Calculated results with some random noise added

Calculations on the Al_Hf-Ti_Hf associate in orthorhombic hafnia (Pca2_1) with approximate hybrid DFT (HSE06) yield a binding energy for Al_Hf^{0} + Ti_Hf^{0} -> (Al_Hf–Ti_Hf)^{0} (positive if bound) of 0.38 eV.
Calculations on C on O's site next to Ga on Si's site in α-quartz SiO2 (P3221) with approximate hybrid DFT (HSE06) (remark: C_O–Ga_Si(-3) may not be converged; C_O–Ga_Si can rearrange into a lower defect) yield a binding energy for C_O^{2-} + Ga_Si^{-} -> (C_O–Ga_Si)^{3-} (positive if bound) of -1.65 eV.
Calculations on the C_O-V_O associate in monoclinic gallium(III) oxide with approximate hybrid DFT (HSE06) yield a binding energy for C_O^{0} + V_O^{2+} -> (C_O–V_O)^{2+} (positive if bound) of 0.73 eV.
With approximate hybrid DFT (HSE06), we obtain for Se on Si's site next to Zn on Si's site in diamond cubic Si (Fd-3m) a binding energy for Se_Si^{2+} + Zn_Si^{-} -> (Se_Si–Zn_Si)^{+} (positive if bound) of 2.03 eV.
Calculations on the Cl_O-Sr_Zr associate in monoclinic zirconium dioxide (P2_1/c) with approximate hybrid DFT (HSE06) (remark: Cl_O–Sr_Zr(+1) has rearranged away from the named sites; the host may rearrange around Cl_O–Sr_Zr(+1)) yield a (3+/+) transition level above the valence band of 1.21 eV.
Calculations on the Al_Hf-Ta_Hf associate in monoclinic ordered Hf0.5Zr0.5O2 (Pc) (ordered alloy phase) with approximate hybrid DFT (HSE06) yield a binding energy for Al_Hf^{-} + Ta_Hf^{+} -> (Al_Hf–Ta_Hf)^{0} (positive if bound) of 0.17 eV.
With approximate hybrid DFT (HSE06), we obtain for V_P in ZB indium phosphide a (+/−) transition level above the valence band of 0.93 eV.
With approximate hybrid DFT (HSE06), we obtain for N on P's site next to N on P's site in zinc-blende GaP (F-43m) a binding energy for neutral pair from neutral constituents (positive if bound) of -0.12 eV.
Calculations on the V_C-V_C associate in cubic diamond (carbon) with approximate hybrid DFT (HSE06) yield a (+/0) donor level below the conduction band of 4.62 eV.
With approximate hybrid DFT (HSE06), we obtain for the Ag_Zn-In_Zn associate in wurtzite zinc oxide a binding energy for Fermi level in the middle of the gap (positive if bound) of 0.5 eV.
Calculations on the Zr_La-V_La associate in hexagonal lanthana (P-3m1) with approximate hybrid DFT (HSE06) (remark: the host may rearrange around Zr_La–v_La(0)) yield a (0/2−) transition level above the valence band of 1.73 eV.
Calculations on Al_Sn in rutile tin dioxide (P4_2/mnm) with approximate hybrid DFT (HSE06) yield a (0/−) acceptor level above the valence band of 0.56 eV.